Surrogate-model predictions

crystal; functional; remark; work of separation W_sep [J/m²]
Fm-3m Al(100) on P63cm YInO3(10-10); ML-estimated r2SCAN+rVV10; this method failed a lab check: work of separation; 1.73
rhombohedral Ti8C5(0001)/cubic YSb(100); ML-estimated r2SCAN+rVV10; -; 2.46
Pm-3m NiAl(110) on I4/mmm ZrH2(112); ML-estimated r2SCAN+rVV10; -; 2.36
I-4 Ti3Ge(110) on Fm-3m HfO2(110); ML-estimated r2SCAN+rVV10; this method failed a lab check: work of separation; 2.19
hexagonal Ho(0001)/tetragonal TaP(103); ML-estimated r2SCAN+rVV10; -; 3.35
P63/mmc Os(0001) on Pca21 HfO2(110); ML-estimated r2SCAN+rVV10; this method failed a lab check: work of separation; 2.04
tetragonal NbPd3(001)/tetragonal Hf2Ge(112); ML-estimated r2SCAN+rVV10; -; 3.98
rhombohedral InF3(0001)/high-temperature hexagonal BaAl2O4(0001); ML-estimated r2SCAN+rVV10; -; 1.4
Pm-3n Nb3Te(111) on Pm-3m HoRh(111); ML-estimated r2SCAN+rVV10; -; 3.73
cubic MgPd(100)/TiSi2(021) (Cmcm); ML-estimated r2SCAN+rVV10; -; 3.32
orthorhombic ThS2(001)/rhombohedral Bi2Te3(0001); ML-estimated r2SCAN+rVV10; -; 0.48
Pm-3m LiTl(100) on Pm-3n Mo3Si(100); ML-estimated r2SCAN+rVV10; -; 2.45